BSiAlOx glass (B:Si:Al = 66:26:8) by ML-DFT-r2SCAN (remark: a learned potential made the glass) → static k value 3.68
Sb–P–Se glass (8 at.% Sb, 19 at.% P and 73 at.% Se) by ML-DFT-r2SCAN (remark: a learned potential made the glass) → static k value 12.9
Si-La-Mg-O-N glass (cation ratio Si:La:Mg = 42:41:17, N/(N+O) = 0.65) by ML-DFT-r2SCAN (remark: a learned potential made the glass) → static k value 18.6
BHfOx glass (B:Hf = 55:45) by ML-DFT-r2SCAN (remark: a learned potential made the glass) → static k value 10.0
Ga–As–Se glass (89 at.% Ga, 4 at.% As and 7 at.% Se) by ML-DFT-r2SCAN (remark: a learned potential made the glass) → static k value 19.2
amorphous Ge51Si17Te16Se16 by ML-DFT-r2SCAN (remark: a learned potential made the glass) → static k value 19.0
amorphous In13As14Se64S9 by ML-DFT-r2SCAN (remark: a learned potential made the glass) → static k value 13.3
TiBOx glass (Ti:B = 66:34) by ML-DFT-r2SCAN (remark: a learned potential made the glass) → static k value 17.8
amorphous Ag46Se54 by ML-DFT-r2SCAN (remark: a learned potential made the glass) → static k value 21.1
BaNbScZrOx glass (Ba:Nb:Sc:Zr = 73:17:7:3) by ML-DFT-r2SCAN (remark: a learned potential made the glass) → static k value 16.9
ZnInSiOx glass (Zn:In:Si = 56:26:18) by ML-DFT-r2SCAN (remark: a learned potential made the glass) → static k value 11.9
gallium indium tin zinc oxide glass (In/(Ga+In+Sn+Zn) = 0.06, Sn/(Ga+In+Sn+Zn) = 0.04, Zn/(Ga+In+Sn+Zn) = 0.03) by ML-DFT-r2SCAN (remark: a learned potential made the glass) → static k value 11.7
Si-La-B-O-N glass (cation ratio Si:La:B = 67:29:4, N/(N+O) = 0.58) by ML-DFT-r2SCAN (remark: a learned potential made the glass) → static k value 13.3
amorphous Si54Al23Ta17Fe6 oxide by ML-DFT-r2SCAN (remark: a learned potential made the glass) → static k value 6.09
tantalum magnesium calcium oxide glass (Mg/(Ta+Mg+Ca) = 0.1, Ca/(Ta+Mg+Ca) = 0.08) by ML-DFT-r2SCAN (remark: a learned potential made the glass) → static k value 17.9
SiMgTiOx glass (Si:Mg:Ti = 70:18:12) by ML-DFT-r2SCAN (remark: a learned potential made the glass) → static k value 5.88